Surrogate-model predictions

Crystal	Theory	Remark	Ideal work of separation [J m-2]
I-42d AgInS2(110) on I-42m Cu2ZnGeSe4(101)	surrogate r²SCAN+rVV10	-	0.69
tetragonal PtS(101) with a tetragonal Ti2N(111) overlayer	surrogate r²SCAN+rVV10	this method failed a lab check: work of separation	3.53
pyrite-type PdAs2(111) with a cubic TmAu(111) overlayer	surrogate r²SCAN+rVV10	-	3.09
P63/mmc Na3As(0001) on Fd-3m C(111)	surrogate r²SCAN+rVV10	-	1.2
hexagonal Co(10-11) with a bcc Ta(111) overlayer	surrogate r²SCAN+rVV10	-	4.3
tetragonal SrO2(001) with an α-BaCu2S2(101) overlayer	surrogate r²SCAN+rVV10	-	0.42
P4/mmm CoPt(101) on Im-3m K(110)	surrogate r²SCAN+rVV10	-	1.39
hexagonal TaB2(0001) with a cubic CoSi2(111) overlayer	surrogate r²SCAN+rVV10	-	4.22
NaF(110)/Ni(111) interface	surrogate r²SCAN+rVV10	this method failed a lab check: a work of adhesion's change between two substrates	0.6
tetragonal Sr2ZnN2(001) with a tetragonal Cs2HgO2(110) overlayer	surrogate r²SCAN+rVV10	-	0.56
hexagonal Nb5N6(10-10) with a C15 YRh2(100) overlayer	surrogate r²SCAN+rVV10	-	3.86
β-PbF2(110) with a rhombohedral Ba2NF(10-14) overlayer	surrogate r²SCAN+rVV10	-	1.02
oP10-CrB4(001) with a TiSi2(001) [Fddd] overlayer	surrogate r²SCAN+rVV10	-	3.72
δ-Ni2Si(001) with a tetragonal TiAl3(101) overlayer	surrogate r²SCAN+rVV10	-	4.51
Pt3Sn(111) on ZnF2(110) (rutile structure)	surrogate r²SCAN+rVV10	this method failed a lab check: a work of adhesion's change between two substrates	0.77
cubic GaP(100) with a cubic ScSb(100) overlayer	surrogate r²SCAN+rVV10	this method failed a lab check: work of separation	0.72
Fm-3m LaH2(111) on P6/mmm ScB2(11-20)	surrogate r²SCAN+rVV10	-	2.01
orthorhombic ZrPtGe(100) with an anti-ThCr2Si2-type La2BiO2(101) overlayer	surrogate r²SCAN+rVV10	-	2.75
perovskite KMgH3(110) with a fcc Pd(100) overlayer	surrogate r²SCAN+rVV10	this method failed a lab check: work of separation	2.32
trigonal Sb2Te(0001) with an orthorhombic Zr2Se(010) overlayer	surrogate r²SCAN+rVV10	-	1.83
tetragonal PrOCl(001) with an orthorhombic Y3Ge5(001) overlayer	surrogate r²SCAN+rVV10	this method failed a lab check: work of separation	0.49
bcc Na(100) with a rhombohedral Zr3O(0001) overlayer	surrogate r²SCAN+rVV10	-	1.18
cubic LaSe(100) with a tetragonal VNi3(101) overlayer	surrogate r²SCAN+rVV10	-	2.4
cubic ScS(100) with a hexagonal ZrNi3(0001) overlayer	surrogate r²SCAN+rVV10	-	1.84
tetragonal TiSb2(110) with a CrB-type NiB(010) overlayer	surrogate r²SCAN+rVV10	-	2.04
tetragonal KAlF4(102) with a monoclinic As2Te3(100) overlayer	surrogate r²SCAN+rVV10	-	0.17
cubic TmAu(111) with a cubic HfB12(111) overlayer	surrogate r²SCAN+rVV10	-	3.83
C15 YRh2(110) with a tetragonal MoO2(100) overlayer	surrogate r²SCAN+rVV10	-	2.83
orthorhombic InGaN2(010) [wurtzite (10-10)] with an AlB2-type YSi2(11-20) overlayer	surrogate r²SCAN+rVV10	this method failed a lab check: work of separation	1.96
Fd-3m NdPt2(111) on Pm-3m ZrRh3(110)	surrogate r²SCAN+rVV10	-	4.09
tetragonal NiF2(100) with a cubic PbTe(111) overlayer	surrogate r²SCAN+rVV10	-	0.38
CaFe2O4-type SrIn2O4(100) with a cubic LaS(100) overlayer	surrogate r²SCAN+rVV10	this method failed a lab check: work of separation	2.23